Surrogate-model predictions

## Pnma Ni2Si(001)/Fm-3m Cs2PbCl6(100)
ML-estimated r2SCAN+rVV10 results
remark: this method failed a lab check: work of separation
work of separation: 0.4 J/m²

## Pnma NdRhO3(100)/F-43m InAs(110)
ML-estimated r2SCAN+rVV10 results
work of separation: 1.3 J/m²